Compound; Symmetry; Functional; Result
NbV(BO3)2(01-12) surface; R-3, rhombohedral; an ML model of the study of adsorption in HSE06 (starting from r2SCAN's structures); HSE06 adsorption energy of H2O -0.89 eV
BiSc7S5(1 0 1) surface; Cmcm, orthorhombic; ML-r2SCAN+rVV10; work function φ 3.23 eV